A fitted model's guesses for possibly hypothetical materials (not first-principles results)

We ran ML-r2SCAN+rVV10 on K (110) deposited on MoO2 (−101) and found that its metal–substrate distance is 1.57 Å.
When Y3Rh2Cu (P4/mmm) is calculated with ML-DFT-r2SCAN, the DOS at the Fermi level is 0.552 per eV per atom.
We ran ML-DFT-r2SCAN on Ag2CdGeS4 (I-42m) and found that its phonon free energy at 50 K is 31.9 meV atom⁻¹.
We ran ML-DFT-r2SCAN on Ti5Zn3 (P6_3/mcm) and found that its minimum unscreened plasma frequency is 1.55 eV.